Surrogate-model predictions

When the vanadium interstitial paired with a W substitutional on Hf in ferroelectric orthorhombic HfO2 is calculated with ML-predicted hybrid DFT (HSE06), the association energy (W_{Hf} (q = +1) + vanadium_{i} (q = +1) ⇌ (W_{Hf}–vanadium_{i}) (q = +2), positive means attraction) is 0.61 eV.

When a complex of a single Fe interstitial and a vacancy left by a missing C atom at nearest-neighbour separation in 3C-SiC [F-43m] is calculated with ML-estimated HSE06, the binding energy (positive if they attract) (v_C(0) + Fe_i(+1) → v_C–Fe_i(+1)) is 2.31 eV.

We ran estimated HSE06 on a complex of hafnium substituting for aluminum and indium in place of one aluminum atom in α-Al2O3 [R-3c] and found that its pair binding energy at total charge -3 is 1.05 eV.

We ran surrogate HSE06 on the 1NN complex of Ni occupying one Ga site with P occupying one N site in wurtzite GaN [P63mc] and found that its binding energy with the Fermi level at the conduction band's bottom is 0.33 eV.

We ran ML-estimated HSE06 on substitutional Y on the Al site immediately neighbouring As substituting for N in wurtzite AlN [P63mc] and found that its complex binding energy, As_N(+3) + Y_Al(0) → As_N–Y_Al(+3) is 0.81 eV.

We ran ML-estimated HSE06 on Ba on B's site next to Br on N's site in hexagonal BN and found that its association energy for Ba_B(-1) + Br_N(0) → Ba_B–Br_N(-1) is 1.29 eV.

When the V_O-Li_i complex in bixbyite Y2O3 is calculated with estimated HSE06, the binding energy (positive if they attract) (Fermi level at the conduction band's bottom) is 0.62 eV.

We ran estimated HSE06 on the first-neighbour pair formed by Cu substituting for Zr and an interstitial Na atom in HfZrO4 [Pc] (an ordered alloy) and found that its binding energy (positive if they attract) (Cu_Zr(-1) + Na_i(+1) → Cu_Zr–Na_i(0)) is 1 eV.

We ran estimated HSE06 on Ta on Hf's site next to a vacancy of O in HfSiO4 [I41/amd] and found that its charge-conserving binding energy for Ta_Hf(-1) + v_O(-2) → Ta_Hf–v_O(-3) is 1.34 eV.

When Na at an interstitial site in the first coordination shell of Na at an interstitial site in α-quartz SiO2 is calculated with ML-predicted HSE06, the neutral complex dissociation energy is 3.46 eV.

When a complex of Ta at a site normally held by In and a single Si atom replacing O at nearest-neighbour separation in bixbyite In2O3 [Ia-3] is calculated with surrogate HSE06, the association energy for Si_O(0) + Ta_In(+2) → Si_O–Ta_In(+2) is 0.55 eV.

We ran ML-predicted HSE06 on a F_i interstitial beside an Al atom occupying an In site in In0.5Ga0.5As, with In and Ga in alternate (001) planes (the real alloy is mostly random) and found that its binding energy of the -1 complex is 0.16 eV.

We ran surrogate HSE06 on the Hf_Zn-N_i complex in zinc-blende ZnS [F-43m] and found that its binding energy (positive if they attract) (Hf_Zn(+1) + N_i(-1) → Hf_Zn–N_i(0)) is 1.2 eV.

When Si on the Ge sublattice next to the Se-on-Ge substitution in diamond-cubic Ge [Fd-3m] is calculated with estimated HSE06, the binding energy of the 0 complex is 0 eV.

We ran ML-estimated HSE06 on N on O's site next to Nb on Sn's site in litharge-type SnO and found that its association energy for N_O(-1) + Nb_Sn(+1) → N_O–Nb_Sn(0) is 0.45 eV.

When a nickel atom at an interstitial site beside palladium at a silicon site in silicon is calculated with ML-estimated HSE06, the binding energy when E_F lies at mid-gap is 0.5 eV.

When Si on the C sublattice next to interstitial C in C [Fd-3m] is calculated with surrogate HSE06, the binding energy of the 0 complex is 1.21 eV.

We ran ML-predicted HSE06 on N on Te's site next to Nb on Cd's site in zinc-blende CdTe [F-43m] and found that its binding energy (Fermi level at the conduction band's bottom) is 0.41 eV.

We ran ML-HSE06 on Re occupying one Ga site as a nearest neighbour of substitutional C on the O site in β-Ga2O3 and found that its fixed-charge binding energy for C_O(+4) + Re_Ga(+2) → C_O–Re_Ga(+6) is -2.33 eV.

When Ag on Ga's site next to As on Ga's site in InGaZnO4 [P2/m] (an ordered alloy) is calculated with ML-estimated HSE06, the energy lowering upon pairing, Ag_Ga(-1) + As_Ga(+2) → Ag_Ga–As_Ga(+1) is 1.06 eV.

When the nearest-neighbour configuration of a single Hf atom replacing Zr and interstitial Be in monoclinic ZrO2 is calculated with ML-estimated HSE06, the fixed-charge binding energy for Hf_Zr(0) + Be_i(+2) → Hf_Zr–Be_i(+2) is 0.04 eV.

We ran estimated HSE06 on one Si atom in place of a host Sn atom immediately neighbouring one Mn atom in place of a host Sn atom in rutile SnO2 and found that its stabilization energy of the pair in Mn_Sn(-1) + Si_Sn(0) → Mn_Sn–Si_Sn(-1) is 0.17 eV.

We ran estimated HSE06 on a Cl_i interstitial paired with a H interstitial in zinc-blende GaSb and found that its binding energy, neutral complex from neutral partners is 1.18 eV.

When one Mg atom in place of a host Ge atom as a nearest neighbour of O occupying one Ge site in alpha-quartz GeO2 is calculated with estimated HSE06, the binding energy (positive if they attract) (Fermi level at mid-gap) is 1.94 eV.

We ran surrogate HSE06 on a complex of an extra, interstitial Fe atom and interstitial Na in ceria (CeO2) and found that its pair binding energy (Fe_i(+1) + Na_i(+1) → Fe_i–Na_i(+2)) is 0.1 eV.

We ran surrogate HSE06 on an extra N atom between lattice sites in the first coordination shell of the P_O substitutional defect in wurtzite ZnO [P63mc] and found that its energy gain upon P_O(+3) + N_i(+1) → P_O–N_i(+4) is 2.17 eV.

When C on O's site next to Sr on La's site in hexagonal La2O3 is calculated with surrogate HSE06, the binding energy (positive if they attract) (C_O(+1) + Sr_La(-1) → C_O–Sr_La(0)) is 0.37 eV.

We ran ML-estimated HSE06 on Ge replacing a Ga atom next to Mg at a Ga site in zinc-blende GaP and found that its neutral-state association energy is 2.6 eV.

We ran estimated HSE06 on the 1NN complex of a single Si atom replacing N with a single Li interstitial in beta-Si3N4 and found that its pair binding energy (Si_N(-1) + Li_i(-1) → Si_N–Li_i(-2)) is 0.56 eV.

When the nearest-neighbour configuration of the N-on-Se substitution and a single Sr atom replacing W in bulk 2H-WSe2 is calculated with ML-estimated HSE06, the pair binding energy (N_Se(0) + Sr_W(0) → N_Se–Sr_W(0)) is 0.96 eV.

When Br on S's site next to C on S's site in bulk 2H-MoS2 is calculated with estimated HSE06, the binding energy with the Fermi level at the valence band's top is 0.1 eV.

When the Sr_Ga-V_As complex in cubic GaAs is calculated with ML-predicted HSE06, the pair binding energy (Sr_Ga(-1) + v_As(+3) → Sr_Ga–v_As(+2)) is 1.98 eV.